Estimated by a model fitted to DFT

According to ML-r²SCAN+rVV10, the Ca(110)/hexagonal NbN(10-10) interface has a work of separation of 2.22 J/m².
According to ML-r²SCAN+rVV10, the MoP(10-10)/W2C(010) interface has a work of separation of 4.1 J/m².
According to ML-r²SCAN+rVV10, the NiSb2(010)/rhombohedral Al2O3(11-23) interface (remark: this method failed a lab check: work of separation) has a work of separation of 0.77 J/m².
According to ML-r²SCAN+rVV10, the Cu2CdSiS4(010)/Cu2MgSiS4(010) interface has a work of separation of 0.7 J/m².
According to ML-r²SCAN+rVV10, Sc(0001)/Sc-terminated aluminium diboride-type ScB2(0001) (remark: this method has passed no lab check, and failed one on pairs that react) has a work of separation of 2.77 J/m².
At the ML-r²SCAN+rVV10 level, Pm-3m Fe4N(110) on Pm-3m ErMg(100) shows a work of separation of 3.12 J/m².
At the ML-r²SCAN+rVV10 level, the Pd7Se2(10-1)/SrPd2(100) interface shows a work of separation of 2.83 J/m².
At the ML-r²SCAN+rVV10 level, the Be(10-10)/Cu3Au(111) interface shows a work of separation of 3.4 J/m².